Calculated results with some random noise added

When a complex of Sc in place of one Hf atom and a W_Hf substitution in HfZrO4 (Pc) (an ordered alloy) is calculated with approximate HSE06, the 0/-1 transition level relative to the CBM (downward) is 2 eV.
When an Al atom occupying a Si site paired with interstitial Li in α-quartz SiO2 is calculated with approximate HSE06 (remark: some electrons of Al_Si–Li_i(-2) may be the host's own), the E_C − ε(0/-2) is 0.16 eV.
We ran approximate HSE06 on the nearest-neighbour pair of Cu at an interstitial site and N substituting for O in monoclinic HfO2 (P21/c) and found that its CBM-referenced depth of ε(+1/0) is 3.38 eV.